# ML estimates for possibly hypothetical materials (not simulated directly)

an ML model of a dielectric-dependent hybrid + spin-orbit coupling run on β-Al0.25Ga1.75O3/β-Al1.25In0.25Ga0.5O3 interface, strained to β-Al0.5In0.25Ga1.25O3 (010) (remark: this method failed a lab check) finished: hole barrier from the first layer into the second = 0.18 eV
ML-r²SCAN+rVV10 run on tetragonal RbNa2PS4 (space group P-421c, tetragonal) finished: shear modulus = 10.9 GPa
ML-r2SCAN run on PdGa5 on CdZnTe2(001) finished: interface energy = 0.36 J/m²
ML-r2SCAN run on K6Ge2S6O25 (space group F-43m) finished: formation energy = -1.77 eV per atom